| Formula | Symmetry | Functional | Average sound speed v_avg [km/s] |
|---|---|---|---|
| Nb4AuC2Al | P-6m2 | ML-DFT (r2SCAN) | 3.80 |
| InGaSr2N | P21/m, #11 | ML-r2SCAN+rVV10 | 2.44 |
| Al4ZnYGe2 | R-3m, #166 | ML-DFT (r2SCAN) | 3.81 |
| Ti2Cu2Si2IrN | F-43m | ML-DFT (r2SCAN) | 3.35 |
| InAu5La6 | Immm, #71 | ML-DFT (r2SCAN) | 1.52 |
| Zn4LaCu3Ba2 | P-4m2, #115 | ML-DFT (r2SCAN) | 1.62 |
| Al2Cu9Ba | I41/amd, #141 | ML-DFT (r2SCAN) | 2.53 |
| Ga5NiCa3 | P-62m, #189 | ML-DFT (r2SCAN) | 3.17 |
| MnYCdO4 | I4mm, #107 | ML-r2SCAN+U | 3.49 |
| K2Au3 | Immm | ML-DFT (r2SCAN) | 1.59 |
| AgMnVS4 | Imma | ML-DFT (r2SCAN) | 2.51 |
| Ir6Ba2SbB | P6mm, #183 | ML-DFT (r2SCAN) | 2.28 |
| SmCuAl | P-62m | ML-DFT (r2SCAN) | 2.67 |
| C22H24F4NiO8 | P-1, #2 | ML-r2SCAN+rVV10 | 2.34 |
| Ga2TaRhNi2 | P4mm, #99 | ML-DFT (r2SCAN) | 2.72 |
| ordered Al0.25In0.75Cu5 | P1, #1 | ML-DFT (r2SCAN) | 2.48 |